Surrogate-model predictions

[surrogate r2SCAN+rVV10] Ba(110)/CoSi(001) stack (remark: this method has passed no lab check, and failed one on pairs that react): ideal work of separation (W_sep) = 2.18 J m⁻²
[surrogate r2SCAN+rVV10] I4/mcm Hf2Si(001) deposited on Cmcm Nb2B3(010): separation work = 4.7 J m⁻²
[surrogate r2SCAN+rVV10] Fm-3m Pb(100) on I-42d CuBSe2(101) (remark: this method failed a lab check: work of separation): separation work = 0.77 J m⁻²
[surrogate r2SCAN+rVV10] Fm-3m Al(100) deposited on Pnma Sb2Se3(100) (remark: this method failed a lab check: work of separation): separation work = 0.72 J m⁻²
[surrogate r2SCAN+rVV10] Pt3Sn(111)/Nb2O5(100) stack (remark: this method failed a lab check: a work of adhesion's change between two substrates): ideal work of separation (W_sep) = 0.93 J m⁻²
[surrogate r2SCAN+rVV10] P-4m2 Si3Ge(112) [diamond structure (110)] deposited on Pnma CaTiO3(001): separation work = 1.83 J m⁻²
[surrogate r2SCAN+rVV10] P63/mmc La(0001) on P63/mmc Na3P(10-10) (remark: this method failed a lab check: work of separation): separation work = 0.85 J m⁻²
[surrogate r2SCAN+rVV10] Cu(001) on TaN-ended Ta2N(10−11) (ε-Fe2N structure) (remark: this method has passed no lab check, and failed one on pairs that react): ideal work of separation (W_sep) = 2.67 J m⁻²
[surrogate r2SCAN+rVV10] Na(110)/baddeleyite-type HfO2(111) stack (remark: this method failed a lab check: a work of adhesion's change between two substrates): ideal work of separation (W_sep) = 0.68 J m⁻²
[surrogate r2SCAN+rVV10] Pm-3m HfRu(111) deposited on Fm-3m HgF2(111) (remark: this method failed a lab check: work of separation): separation work = 3.61 J m⁻²
[surrogate r2SCAN+rVV10] Pbcn Mo2C(111) on P63/mmc VP(10-10): separation work = 3.36 J m⁻²
[surrogate r2SCAN+rVV10] Pb(111)/Ti-terminated Ti5Si3(0001) stack (remark: this method has passed no lab check, and failed one on pairs that react): ideal work of separation (W_sep) = 1.94 J m⁻²
[surrogate r2SCAN+rVV10] Pbam Pb3O4(110) deposited on R-3m CuRhO2(10-14): separation work = 0.47 J m⁻²
[surrogate r2SCAN+rVV10] Fd-3m HfW2(111) deposited on Fm-3m Li2S(111) (remark: this method failed a lab check: work of separation): separation work = 1.16 J m⁻²
[surrogate r2SCAN+rVV10] Fm-3m SrO(100) deposited on Fm-3m ZrO2(111): separation work = 0.48 J m⁻²
[surrogate r2SCAN+rVV10] Pmn2_1 WTe2(001) deposited on Fm-3m PbTe(100) (remark: this method failed a lab check: work of separation): separation work = 0.29 J m⁻²
[surrogate r2SCAN+rVV10] P4_2/mnm IrO2(100) deposited on Ccce AuSn4(001): separation work = 1.96 J m⁻²
[surrogate r2SCAN+rVV10] Fm-3m Ir(100) deposited on Fm-3m BaF2(110) (remark: this method failed a lab check: work of separation): separation work = 0.54 J m⁻²
[surrogate r2SCAN+rVV10] I4_1/amd YPO4(100) deposited on F-43m BeS(111)A: separation work = 1.19 J m⁻²
[surrogate r2SCAN+rVV10] R-3m KSmS2(0001) deposited on I4/mmm Ba2ZrO4(001): separation work = 0.36 J m⁻²
[surrogate r2SCAN+rVV10] C2/m Pt3Si(10-1) on Cmcm YGe(001): separation work = 3.23 J m⁻²
[surrogate r2SCAN+rVV10] Fm-3m NiSi2(110) deposited on Pmmn CuTe(001): separation work = 0.48 J m⁻²
[surrogate r2SCAN+rVV10] F-43m InSb(100) deposited on I-42d AgAlTe2(101): separation work = 0.56 J m⁻²
[surrogate r2SCAN+rVV10] Fm-3m NbC(100) deposited on Pm-3m SrMg(111): separation work = 1.6 J m⁻²
[surrogate r2SCAN+rVV10] Re(0001) on TaN-ended Ta2N(10−11) (ε-Fe2N structure) (remark: this method has passed no lab check, and failed one on pairs that react): ideal work of separation (W_sep) = 3.67 J m⁻²
[surrogate r2SCAN+rVV10] P4/mmm MnGa(001) deposited on Fm-3m MgO(100) (remark: this method failed a lab check: work of separation): separation work = 0.89 J m⁻²
[surrogate r2SCAN+rVV10] P-3m1 CaMg2Sb2(0001) deposited on Cmc2_1 Cs2S3(110): separation work = 0.36 J m⁻²
[surrogate r2SCAN+rVV10] P-42_1m BaSe3(001) deposited on Fm-3m BaS(100): separation work = 0.37 J m⁻²
[surrogate r2SCAN+rVV10] Im-3m W(110) deposited on P4_2/mnm NiF2(110) (remark: this method failed a lab check: work of separation): separation work = 1.01 J m⁻²
[surrogate r2SCAN+rVV10] Pm-3m Sr3SnO(100) deposited on I4/mcm Fe2B(101): separation work = 1.85 J m⁻²
[surrogate r2SCAN+rVV10] Fm-3m Au(111) on P6/mmm LaGa2(10-11): separation work = 2.26 J m⁻²
[surrogate r2SCAN+rVV10] Pm-3m Ti3AlN(110) deposited on F-43m InAs(110) (remark: this method failed a lab check: work of separation): separation work = 2.66 J m⁻²